# Learned estimates of DFT results for known or invented materials (not simulated directly)

Calculations on the (221) surface of FrTlSb in C2/m (from the bulk band edges) with ML-r2SCAN+rVV10 yield an ionisation energy of 3.04 eV.
With ML-DFT-HSE06, we obtain for the (0001) surface plane of La₂O₂(CN₂) in P3̄m1 (from the bulk band edges) an ionisation energy of 6.18 eV.
With ML-DFT-HSE06, we obtain for the (107) surface of In2TeS2 in I41md (from the bulk band edges) an ionisation energy of 6.16 eV.
Calculations on the (001) surface of ScSbSe3 in P21/m (from the bulk band edges) with ML-r2SCAN+rVV10 yield an ionisation energy of 5.37 eV.
With ML-DFT-r2SCAN, we obtain for the (001) surface plane of Sn₂VO₄F in Pbca (from the bulk band edges) an ionisation energy of 5.66 eV.
With ML-DFT-HSE06, we obtain for the (011) surface of K4Ru2H7P4O18 in P21/c (from the bulk band edges) an ionisation energy of 5.29 eV.
Calculations on the (001) surface plane of Sr₆Y₂Al₄O₁₅ in C2 (from the bulk band edges) with ML-DFT-HSE06 yield an ionisation energy of 5.12 eV.
With ML-DFT-HSE06, we obtain for the (001) surface plane of Sr₂Ca₂SiGe in C2/m (from the bulk band edges) an ionisation energy of 2.58 eV.
Calculations on the (010) surface plane of ErTaO₄ in C2/c (from the bulk band edges) with ML-DFT-r2SCAN (remark: 4f levels left out) yield an ionisation energy of 8.00 eV.
With ML-DFT-HSE06, we obtain for the (111) surface plane of CuTeF₆ in P1̄ (from the bulk band edges) an ionisation energy of 8.00 eV.
With ML-DFT-r2SCAN, we obtain for the (011̄) surface plane of Cs₄Mo₂SeSO₆ in P1̄ (from the bulk band edges) an ionisation energy of 4.37 eV.
With ML-DFT-r2SCAN, we obtain for the (130) surface plane of Cs₄HfTiSe₆ in Cmcm (from the bulk band edges) an ionisation energy of 4.05 eV.